Output of a DFT surrogate for real and hypothetical materials (not first-principles results):

Calculations on ZrCa2Zn2Ge2 [No. 166] with ML-r²SCAN yield a least unscreened plasma energy over polarisations of 1.8 eV.

Calculations on ScSiIrCu [No. 99] with ML-r²SCAN yield an elastic constant (C66) of 102 GPa.

With ML-r²SCAN, we obtain for MgAl2V [No. 123] a net magnetic moment of 0.00 μB/atom.

Calculations on CaSc2C8N8 [No. 164] with ML-r2SCAN+rVV10 yield a Poisson ratio of 0.35.

With ML-r²SCAN, we obtain for BaInGa [No. 12] (remark: probably metallic, and in good metals electrons carry most of the heat) a minimum lattice thermal conductivity of 0.44 W/(m K).

Calculations on KYP4O12 [No. 4] with ML-r2SCAN shifted to the HSE06 gap yield a birefringence at 589 nm of 0.012.

With ML-r2SCAN with HSE06 band edges, we obtain for a C-on-N substitution (C_N) in MgGeN2 [No. 33] (growth conditions most conducive to defect formation) (remark: further charges may be stable) a formation energy with Fermi level at valence band top (charge -1) of 4.8 eV.

With ML-r2SCAN+rVV10, we obtain for C12H18CdO4 [P-1] a Poisson ratio of 0.30.

With ML-r2SCAN+rVV10 and r2SCAN, we obtain for C4H14F5N2Sc [Ibam] a hole Frohlich coupling of 11.

Calculations on O2Pt3Ag [No. 123] with ML-r²SCAN yield a resistivity times mean free path along best axis of 10 ×10⁻¹⁶ Ω m².

Calculations on glassy GaGeTeSe (atomic ratio Ga:Ge:Te:Se = 36:8:35:21) with ML-r2SCAN+rVV10 (remark: a learned potential made the glass) yield a mean coordination of 3.

With ML-r²SCAN, we obtain for SrLaSe2F [No. 129] a longitudinal sound speed of 3.7 km/s.